ML-r2SCAN gives MgLa3Rh4O12 (Pm) a Drude plasma frequency of 1.05 eV.
ML-r2SCAN predicts that Si11B31 (I-43d) has a Drude plasma frequency of 2.16 eV.